Machine-learning estimates, not calculations

anatase TiO2, Ca on Ti's site next to Lu on Ti's site by ML-predicted HSE06 -> charge-conserving binding energy for Ca_Ti(0) + Lu_Ti(0) → Ca_Ti–Lu_Ti(0) 0.28 eV
HfZrO4 in Pc, O on the Hf site beside Na at a Hf site, an ordered alloy by surrogate HSE06 -> charge-conserving binding energy for Na_Hf(-1) + O_Hf(+2) → Na_Hf–O_Hf(+1) 1.68 eV
monoclinic ZrO2 in P21/c, W_Zr-F_i complex by estimated HSE06 -> defect-pair binding energy for W_Zr(+2) + F_i(-1) → W_Zr–F_i(+1) 0.63 eV
CuAu-I ordered InGaAs2 in P-4m2, empty Ga lattice site in the first coordination shell of one Co atom in an interstitial position, an ordered alloy by estimated HSE06 -> pair binding energy for a Fermi level at mid-gap 1.89 eV
diamond-cubic Ge in Fd-3m, nearest-neighbor pair of a Li_i interstitial and Sr replacing a Ge atom by estimated HSE06 -> binding energy of the neutral pair 1.07 eV
zinc-blende ZnSe, extra, interstitial Cu atom beside Ge replacing a Zn atom by ML-HSE06 -> charge-conserving binding energy for Ge_Zn(0) + Cu_i(+1) → Ge_Zn–Cu_i(+1) 0.45 eV
fluorite CeO2, Cl on O's site next to interstitial Mn by surrogate HSE06 -> charge-conserving binding energy for Cl_O(+1) + Mn_i(+5) → Cl_O–Mn_i(+6) -0.38 eV
alpha-quartz SiO2 in P3221, Al on Si's site next to N on O's site by ML-predicted HSE06 -> association energy for Al_Si(-1) + N_O(-1) → Al_Si–N_O(-2) -1.78 eV
rhombohedral LaAlO3 in R-3c, zinc on the aluminum site beside a magnesium atom occupying an aluminum site by ML-predicted HSE06 -> binding energy (positive if they attract) (Mg_Al(+1) + Zn_Al(+1) → Mg_Al–Zn_Al(+2)) 0.36 eV
sapphire (Al2O3), P at a site normally held by O with an extra C atom between lattice sites as its nearest neighbour by ML-predicted HSE06 -> fixed-charge binding energy for P_O(-1) + C_i(+1) → P_O–C_i(0) 2.43 eV
zinc-blende BAs, complex of a Fe atom occupying a B site and Ge on the B site by ML-predicted HSE06 -> fixed-charge binding energy for Fe_B(+1) + Ge_B(+1) → Fe_B–Ge_B(+2) -0.28 eV
B3 AlAs, substitutional In on the Al site next to Be on the Al sublattice by surrogate HSE06 -> defect-pair binding energy for Be_Al(-1) + In_Al(0) → Be_Al–In_Al(-1) 0.05 eV
hexagonal La2O3, complex of Zr on the La site and an extra, interstitial H atom by ML-HSE06 -> binding energy associated with Zr_La(+1) + H_i(-1) → Zr_La–H_i(0) 0.43 eV
InGaZnO4 in P2/m, F on the O site next to a Mg_In substitution, an ordered alloy by estimated HSE06 -> binding energy (positive if they attract) (F_O(+1) + Mg_In(0) → F_O–Mg_In(+1)) 0.22 eV
wurtzite ZnO, Ca_Zn-La_Zn pair by ML-predicted HSE06 -> fixed-charge binding energy (q = +1) 0.01 eV
zinc-blende SiGe in F-43m, single Pt atom replacing Si directly beside the In_Si substitutional defect, an ordered alloy by surrogate HSE06 -> binding energy (positive if they attract) (In_Si(-1) + Pt_Si(-1) → In_Si–Pt_Si(-2)) -0.15 eV
alpha-quartz GeO2 in P3121, zirconium at a germanium site beside sodium on the germanium site by surrogate HSE06 -> pair binding energy at total charge -3 0.23 eV
zinc-blende GaAs, nearest-neighbor pair of a S_As substitution and a Ge atom occupying a Ga site by ML-estimated HSE06 -> charge-neutral pair binding energy 0.26 eV
wurtzite AlN in P63mc, Fe_Al substitution beside substitutional As on the N sublattice by ML-predicted HSE06 -> stabilization energy of the pair in As_N(+3) + Fe_Al(+1) → As_N–Fe_Al(+4) 0.92 eV
sinoite (Si2N2O), nearest-neighbour configuration of one Lu atom in place of a host Si atom and Nb substituting for Si by ML-HSE06 -> defect-pair binding energy for Lu_Si(0) + Nb_Si(+1) → Lu_Si–Nb_Si(+1) 0.52 eV
bulk 2H-WS2, interstitial K atom adjacent to Ba substituting for W by estimated HSE06 -> binding energy for Ba_W(-1) + K_i(+1) → Ba_W–K_i(0) 0.71 eV
rutile SnO2 in P42/mnm, complex of lutetium at a tin site and silicon substituting for tin by estimated HSE06 -> binding energy (positive if they attract) (Lu_Sn(-1) + Si_Sn(0) → Lu_Sn–Si_Sn(-1)) 0.31 eV
fluorite CaF2, 1NN complex of interstitial Co with In on the Ca sublattice by surrogate HSE06 -> binding energy of the complex formed via In_Ca(+1) + Co_i(0) → In_Ca–Co_i(+1) 0.55 eV
zinc-blende GaSb in F-43m, complex of Mo in place of one Ga atom and a Cu_i interstitial by ML-HSE06 -> binding energy (positive if they attract) (Mo_Ga(+1) + Cu_i(+1) → Mo_Ga–Cu_i(+2)) -0.02 eV